## GaAs/In0.625Ga0.375As0.75P0.25 on GaAs(110)
ML-HSE06 + SOC results
remark: this method failed a lab check
ΔEv (GaAs relative to In0.625Ga0.375As0.75P0.25): -0.15 eV

## Cd0.9375Mg0.0625S0.125Te0.875/Hg0.1875Mg0.8125Te on InSb(110)
ML-HSE06 + SOC results
remark: this method failed a lab check
ΔEv (Cd0.9375Mg0.0625S0.125Te0.875 relative to Hg0.1875Mg0.8125Te): 0.30 eV

## junction between GaAs1−xPx (x = 0.4375) and AlAs1−xPx (x = 0.25), coherently strained to (001)-oriented GaAs
ML-HSE06 + SOC results
remark: this method failed a lab check
ΔEv (GaAs0.5625P0.4375 relative to AlAs0.75P0.25): 0.54 eV

## junction between Al0.875Ga0.125As0.6875P0.3125 and Si1−xGex (x = 0.5), coherently strained to (001)-oriented GaAs
ML-HSE06 + SOC results
remark: this method failed a lab check
ΔEv (Al0.875Ga0.125As0.6875P0.3125 relative to Si0.5Ge0.5): -0.83 eV